| compound | space group | theory | CBM effective mass [m_e] |
|---|---|---|---|
| Se9H11AlO2S | P-1 | ML-r²SCAN+rVV10 | 1.16 |
| hexagonal sodium strontium bromide (NaSrBr3) | P-6 | ML-r²SCAN+rVV10 | 0.38 |
| monoclinic Ba2Gd2O13Si4 | C2/c | ML-r2SCAN | 25.2 |
| orthorhombic cesium silver fluoride (CsAg2F3) | Pmmn | ML-r²SCAN+rVV10 | 0.54 |
| triclinic strontium silver zinc fluoride (SrAg2ZnF8) | P-1 | ML-r2SCAN | 13.1 |
| Ba2TiOF6 | C2/m | ML-r²SCAN+U | 21.2 |
| monoclinic strontium platinum bromide (SrPtBr6) | C2/c | ML-r²SCAN+rVV10 | 1.61 |
| monoclinic CrFeLi2NpO6 | C2/m | ML-r²SCAN+U | 6.8 |
| CaCuRhF6 | P-1 | ML-r2SCAN | 3.9 |
| cubic SeSr4Te3 | Pm-3m | ML-r²SCAN+rVV10 | 0.37 |
| triclinic C12H17NO2S4 | P-1 | ML-r2SCAN | 5.0 |
| rhombohedral Ca2FP | R3m | ML-r2SCAN | 0.53 |
| monoclinic C9H10N2O4S | P21 | ML-r²SCAN+rVV10 | 6.5 |
| monoclinic thallium magnesium nickel oxide (Tl2MgNiO6) | C2/m | ML-r²SCAN+U | 0.81 |
| monoclinic CsSe3Te | P21/c | ML-r²SCAN+rVV10 | 0.51 |
| rhombohedral thallium silver yttrium chloride (Tl2AgYCl6) | R3 | ML-r²SCAN+rVV10 | 1.04 |